ML estimates for possibly hypothetical materials

When Mg9Ni2O10(OH)F [R-3m, No. 166] is calculated with ML-r2SCAN+rVV10, averaged at 300 K, the average effective mass of holes is 4.8 m_e.

We ran ML-DFT (r2SCAN) on Sr2YNbO6 (strontium yttrium niobium oxide) [P21/c, No. 14] and found that its hole eff. mass is 5.3 m_e.